Estimated by a model fitted to DFT

Task: estimate the ML-predicted HSE06 result for the Mn_Al–Cl_i complex in 2H-aluminum nitride (remark: shallow levels aren't counted).
Answer: (0/-1) thermodynamic transition level above the valence band edge 3.65 eV

Q: What does ML-estimated HSE06 give for the Ge_Zn–Cu_i complex in zincite (zinc oxide) (remark: shallow levels aren't counted)?
A: The (+1/0) thermodynamic transition level above the valence band edge is 2.51 eV.

Q: What does ML-predicted HSE06 give for the Lu_Hf–Mo_Hf complex in polar orthorhombic hafnia in No. 29 (remark: shallow levels aren't counted)?
A: The (0/-1) thermodynamic transition level above the valence band edge is 3.41 eV.

Task: estimate the surrogate HSE06 result for the Hf_Si–S_O complex in alpha-quartz silica in No. 154 (remark: shallow levels aren't counted).
Answer: (+2/+1) thermodynamic transition level above the valence band edge 1.23 eV

Task: estimate the ML-predicted HSE06 result for the F_N–V_B complex in h-boron nitride (remark: shallow levels aren't counted).
Answer: (0/-1) thermodynamic transition level above the valence band edge 2.53 eV

Q: What does ML-predicted HSE06 give for Te on O's site next to interstitial Ni in wurtzite BeO in P63mc (remark: shallow levels aren't counted)?
A: The (+2/+1) thermodynamic transition level above the valence band edge is 3.18 eV.

Task: estimate the ML-estimated HSE06 result for Cl on O's site next to Lu on Al's site in α-Al2O3 in R-3c (remark: shallow levels aren't counted).
Answer: (+2/+1) thermodynamic transition level above the valence band edge 0.28 eV

Q: What does surrogate HSE06 give for the N_O–Sr_In complex in bixbyite indium(III) oxide in No. 206 (remark: shallow levels aren't counted)?
A: The (+1/-1) thermodynamic transition level above the valence band edge is 2.22 eV.

Q: What does estimated HSE06 give for the Sb_Hf–Ta_Hf complex in monoclinic ordered Hf0.5Zr0.5O2 in No. 7 (an ordered alloy) (remark: shallow levels aren't counted)?
A: The (-1/-2) thermodynamic transition level above the valence band edge is 5.17 eV.

Task: estimate the ML-estimated HSE06 result for As on Ge's site next to Li on Ge's site in α-quartz GeO2 in P3121 (remark: shallow levels aren't counted).
Answer: (0/-1) thermodynamic transition level above the valence band edge 2.61 eV

Q: What does surrogate HSE06 give for the Se_S–Cu_i complex in molybdenite (molybdenum disulphide) in No. 194 (remark: shallow levels aren't counted)?
A: The (0/-1) thermodynamic transition level above the valence band edge is 1.38 eV.

Task: estimate the surrogate HSE06 result for the As_Si–Co_i complex in 4H-silicon carbide in No. 186 (remark: shallow levels aren't counted).
Answer: (+2/+1) thermodynamic transition level above the valence band edge 1.86 eV